Estimates for ideal, clean interfaces

Q: What does estimated r2SCAN+rVV10 give for a hexagonal LiPd(0001)/cubic PdSb<sub>2</sub>(100) junction?
A: The work of separation is 2.03 J/m^2.

Task: estimate the estimated r2SCAN+rVV10 result for NiAl(110) on a Bi<sub>2</sub>O<sub>3</sub>(−101) substrate (remark: this method failed a lab check: a work of adhesion's change between two substrates).
Answer: work of separation 1.06 J/m^2

Q: What does estimated r2SCAN+rVV10 give for a cubic NiAl(110)/cubic Al(111) junction?
A: The work of separation is 2.51 J/m^2.

Task: estimate the estimated r2SCAN+rVV10 result for an orthorhombic Ni<sub>3</sub>B(001)/orthorhombic MgSiN<sub>2</sub>(100) junction (remark: this method failed a lab check: work of separation).
Answer: work of separation 3.44 J/m^2

Q: What does estimated r2SCAN+rVV10 give for a cubic TiC(100)/orthorhombic CaAg(111) junction?
A: The work of separation is 1.62 J/m^2.

Task: estimate the estimated r2SCAN+rVV10 result for Rh(001) on a Ti<sub>2</sub>N(101) substrate (remark: this method has passed no lab check, and failed one on pairs that react).
Answer: work of separation 4.56 J/m^2

Task: estimate the estimated r2SCAN+rVV10 result for Pt(111) on a WC-terminated W<sub>2</sub>C(110) substrate (remark: this method has passed no lab check, and failed one on pairs that react).
Answer: work of separation 4.62 J/m^2

Q: What does estimated r2SCAN+rVV10 give for a hexagonal Zr(0001)/trigonal CaMg<sub>2</sub>Bi<sub>2</sub>(0001) junction (remark: this method failed a lab check: work of separation)?
A: The work of separation is 1.69 J/m^2.

Q: What does estimated r2SCAN+rVV10 give for a trigonal BaZnO<sub>2</sub>(0001)/monoclinic MnPS<sub>3</sub>(001) junction?
A: The work of separation is 0.45 J/m^2.

Q: What does estimated r2SCAN+rVV10 give for La(111) on Li2O(111) (antifluorite structure) (remark: this method failed a lab check: a work of adhesion's change between two substrates)?
A: The work of separation is 0.57 J/m^2.

Q: What does estimated r2SCAN+rVV10 give for F-43m TmNiSb(110) on Pna21 ZnCl2(010)?
A: The work of separation is 1.35 J/m^2.

Q: What does estimated r2SCAN+rVV10 give for a tetragonal W<sub>2</sub>B(211)/orthorhombic YGe<sub>3</sub>(001) junction?
A: The work of separation is 3.26 J/m^2.